Neural-network predictions

rhombohedral SrMnCuRuO₆ (R3m) was studied in ML-r2SCAN meta-GGA, where its Debye temperature from the mean phonon frequency equals 636 K.

Within ML-r2SCAN meta-GGA, cubic Pr₃Al₅O₁₂ (Ia3̄d) is found to have a Debye temperature from the mean phonon frequency of 791 K.

Within ML-r2SCAN meta-GGA, tetragonal LaRh₂B₂ (I4/mmm) is found to have a Debye temperature from the mean phonon frequency of 552 K.

monoclinic CaZr₂VO₆ (P2₁/c) was studied in ML-r2SCAN+U, where its Debye temperature from the mean phonon frequency equals 659 K.

Within ML-r2SCAN meta-GGA, monoclinic Zr₂ScInO₁₀ (P2₁/c) is found to have a Debye temperature from the mean phonon frequency of 717 K.

Sc(HGeO2)3 (P-1) was studied in ML-r2SCAN+rVV10, where its Debye temperature from the mean phonon frequency equals 1169 K.

Within ML-r2SCAN meta-GGA, tetragonal NaCuAs (P4/nmm) is found to have a Debye temperature from the mean phonon frequency of 265 K.

tetragonal Zn₂BaO₄ (I4₁/amd) was studied in ML-r2SCAN+U, where its Debye temperature from the mean phonon frequency equals 541 K.

cubic Li₂Se₃ (Ia3̄) was studied in ML-r2SCAN meta-GGA, where its Debye temperature from the mean phonon frequency equals 315 K.

Within ML-r2SCAN meta-GGA, LiGdSe2 (R-3m) is found to have a Debye temperature from the mean phonon frequency of 262 K.

Within ML-r2SCAN meta-GGA, LiYP4O12 (C2/c) is found to have a Debye temperature from the mean phonon frequency of 1017 K.

Within ML-r2SCAN meta-GGA, orthorhombic ZrSi₃ (Cmcm) is found to have a Debye temperature from the mean phonon frequency of 508 K.

Within ML-r2SCAN meta-GGA, rhombohedral ThSb₄Se₅S₂ (R3̄m) is found to have a Debye temperature from the mean phonon frequency of 230 K.

cubic RbI (Pm3̄m) was studied in ML-r2SCAN+rVV10, where its Debye temperature from the mean phonon frequency equals 125 K.

Within ML-r2SCAN+U, monoclinic Cr₂P₃O₁₀ (P2₁/m) is found to have a Debye temperature from the mean phonon frequency of 984 K.

cubic CuMgCr₄S₈ (F4̄3m) was studied in ML-r2SCAN meta-GGA, where its Debye temperature from the mean phonon frequency equals 466 K.

Within ML-r2SCAN meta-GGA, tetragonal La₂MoO₆ (I4₁/acd) is found to have a Debye temperature from the mean phonon frequency of 639 K.

Within ML-r2SCAN meta-GGA, orthorhombic Nd₄O₄S₃ (Amm2) is found to have a Debye temperature from the mean phonon frequency of 494 K.

triclinic C₈H₈N₂O₄ (P1̄) was studied in ML-r2SCAN meta-GGA, where its Debye temperature from the mean phonon frequency equals 2104 K.

orthorhombic UGeNb₂O₁₀ (Fddd) was studied in ML-r2SCAN meta-GGA, where its Debye temperature from the mean phonon frequency equals 731 K.

Within ML-r2SCAN meta-GGA, trigonal CuZnSe₂ (P3m1) is found to have a Debye temperature from the mean phonon frequency of 279 K.

orthorhombic Pt₃₅SiS₃₆ (Pnnm) was studied in ML-r2SCAN meta-GGA, where its Debye temperature from the mean phonon frequency equals 455 K.

Within ML-r2SCAN meta-GGA, tetragonal Ca₃Be₂O₄Br₂ (I4/mmm) is found to have a Debye temperature from the mean phonon frequency of 690 K.

Na3BO3 (C2/c) was studied in ML-r2SCAN meta-GGA, where its Debye temperature from the mean phonon frequency equals 783 K.

Within ML-r2SCAN meta-GGA, Hg4CuTeO6 (P-1) is found to have a Debye temperature from the mean phonon frequency of 521 K.

Within ML-r2SCAN+U, cubic ordered Mg₀.₅Hg₀.₅InF₃ (Fm3̄m) is found to have a Debye temperature from the mean phonon frequency of 356 K.

Within ML-r2SCAN meta-GGA, tetragonal CaPd₃Al₄ (I4̄m2) is found to have a Debye temperature from the mean phonon frequency of 368 K.

Within ML-r2SCAN+U, orthorhombic RbVOF₃ (Pbam) is found to have a Debye temperature from the mean phonon frequency of 549 K.

tetragonal Ca₃Pt₂O₇ (I4/mmm) was studied in ML-r2SCAN+U, where its Debye temperature from the mean phonon frequency equals 643 K.

orthorhombic Ga₃W₄S₄O₂ (Pnna) was studied in ML-r2SCAN+rVV10, where its Debye temperature from the mean phonon frequency equals 491 K.

Within ML-r2SCAN+U, monoclinic Ca₃CuIrO₆ (C2/c) is found to have a Debye temperature from the mean phonon frequency of 597 K.

rhombohedral Sr₇Ir(BO₃)₆ (R3̄) was studied in ML-r2SCAN meta-GGA, where its Debye temperature from the mean phonon frequency equals 894 K.